Predictions of a model fitted to DFT for possibly hypothetical materials (not simulated directly).

Crystal  Functional  Remark  Schottky barrier to the conduction band [eV]
hexagonal WC(10-11)/cubic NaBr(100), fit 2  ML-r2SCAN+rVV10 with HSE06 band edges  this method failed a lab check  1.23
tetragonal CoPt(101)/cubic AlAs(110)  ML-r2SCAN+rVV10 with HSE06 band edges  this method failed a lab check  0.76
hexagonal V$_{2}$GaC(0001)/tetragonal MgH$_{2}$(101)  ML-r2SCAN+rVV10 with HSE06 band edges  this method failed a lab check  1.32
Cmc21 WP2(010) on Fm-3m CaF2(111), fit 2  ML-r2SCAN+rVV10 with HSE06 band edges  this method failed a lab check  4.29
cubic ScAl$_{3}$(111)/cubic CoAl$_{2}$O$_{4}$(100)  ML-r2SCAN+rVV10 with HSE06 band edges  this method failed a lab check  2.66
monoclinic Pd$_{5}$B$_{2}$(100)/monoclinic Nb$_{2}$O$_{5}$(100)  ML-r2SCAN+rVV10 with HSE06 band edges  this method failed a lab check  0.31
hexagonal Cr$_{2}$AlC(0001)/cubic CdSe(110)  ML-r2SCAN+rVV10 with HSE06 band edges  this method failed a lab check  -0.40
orthorhombic ScGe$_{2}$(010)/orthorhombic FeP$_{2}$(101)  ML-r2SCAN+rVV10 with HSE06 band edges  this method failed a lab check  0.70
orthorhombic HfSi(110)/cubic LaAlO$_{3}$(110)  ML-r2SCAN+rVV10 with HSE06 band edges  this method failed a lab check  0.81
hexagonal Ti(0001)/hexagonal MgTe(10-10), fit 2  ML-r2SCAN+rVV10 with HSE06 band edges  this method failed a lab check  1.05
hexagonal Cr$_{2}$AlC(0001)/rhombohedral RbErO$_{2}$(10-14)  ML-r2SCAN+rVV10 with HSE06 band edges  this method failed a lab check; 4f levels left out  1.41
hexagonal Nb$_{3}$S$_{4}$(11-20)/trigonal La$_{2}$O$_{3}$(0001)  ML-r2SCAN+rVV10 with HSE06 band edges  this method failed a lab check  2.13
orthorhombic VB(010)/monoclinic Zn$_{2}$V$_{2}$O$_{7}$(021)  ML-r2SCAN+rVV10 with HSE06 band edges  this method failed a lab check  0.34
cubic Cu(110)/rhombohedral BaB$_{2}$O$_{4}$(11-20)  ML-r2SCAN+rVV10 with HSE06 band edges  this method failed a lab check  2.35
orthorhombic CuSe$_{2}$(010)/orthorhombic Sr$_{3}$As$_{4}$(010)  ML-r2SCAN+rVV10 with HSE06 band edges  this method failed a lab check  0.77
tetragonal Sn(110)/tetragonal MgF$_{2}$(100)  ML-r2SCAN+rVV10 with HSE06 band edges  this method failed a lab check  2.66
hexagonal TaB$_{2}$(10-11)/orthorhombic Ba$_{2}$ZnSb$_{2}$(010)  ML-r2SCAN+rVV10 with HSE06 band edges  this method failed a lab check  0.20
tetragonal Nb$_{5}$Se$_{4}$(110)/cubic KBr(110)  ML-r2SCAN+rVV10 with HSE06 band edges  this method failed a lab check  1.92
orthorhombic CaAg(001)/monoclinic ZrO$_{2}$(110)  ML-r2SCAN+rVV10 with HSE06 band edges  this method failed a lab check  0.73
cubic Sc$_{3}$InN(100)/monoclinic Lu$_{2}$Si$_{2}$O$_{7}$(110)  ML-r2SCAN+rVV10 with HSE06 band edges  this method failed a lab check  1.28
cubic ScAl$_{3}$(110)/hexagonal MoS$_{2}$(0001)  ML-r2SCAN+rVV10 with HSE06 band edges  this method failed a lab check  0.46
hexagonal MoC(10-10)/tetragonal BaHfN$_{2}$(001)  ML-r2SCAN+rVV10 with HSE06 band edges  this method failed a lab check  1.73
cubic CoS$_{2}$(100)/tetragonal Cu$_{2}$CdGeTe$_{4}$(001)  ML-r2SCAN+rVV10 with HSE06 band edges  this method failed a lab check  0.30
hexagonal AlTi$_{4}$N$_{3}$(0001)/orthorhombic Bi$_{2}$GeO$_{5}$(100)  ML-r2SCAN+rVV10 with HSE06 band edges  this method failed a lab check  1.15
tetragonal ZrS(001)/InSe(0001) [P-6m2], fit 2  ML-r2SCAN+rVV10 with HSE06 band edges  this method failed a lab check  -0.36
orthorhombic Ir$_{2}$Si(010)/orthorhombic YAlO$_{3}$(001)  ML-r2SCAN+rVV10 with HSE06 band edges  this method failed a lab check  3.60
P-62m Yb3Si5(10-10) on P63mc GaN(0001)A  ML-r2SCAN+rVV10 with HSE06 band edges  this method failed a lab check  1.04
cubic Pd(111)/rhombohedral RbErO$_{2}$(10-14)  ML-r2SCAN+rVV10 with HSE06 band edges  this method failed a lab check; 4f levels left out  2.82
Cmcm HfSi2(010) on I41/amd ScVO4(101)  ML-r2SCAN+rVV10 with HSE06 band edges  this method failed a lab check  0.29
tetragonal Ti$_{5}$Si$_{4}$(100)/orthorhombic Al$_{4}$CO$_{4}$(010)  ML-r2SCAN+rVV10 with HSE06 band edges  this method failed a lab check  1.49
cubic Ac(111)/cubic BaF$_{2}$(110)  ML-r2SCAN+rVV10 with HSE06 band edges  this method failed a lab check  1.29
orthorhombic Cu$_{3}$Sn(100)/trigonal BaMg$_{2}$Sb$_{2}$(10-11)  ML-r2SCAN+rVV10 with HSE06 band edges  this method failed a lab check  0.62